Surrogate-model predictions

When the nearest-neighbour configuration of one Lu atom in place of a host Hf atom and Cd occupying one Hf site in monoclinic HfO2 (space group P21/c) is calculated with ML-estimated HSE06 (remark: shallow levels aren't counted), the 0/-1 ionization level above the VBM is 0.84 eV.
When As on O's site next to interstitial O in Hf0.5Zr0.5O2 in hafnia's polar orthorhombic form, with Hf and Zr in alternate (001) planes is calculated with surrogate HSE06 (remark: shallow levels aren't counted), the position of the -1/-3 level above the VBM is 3.18 eV.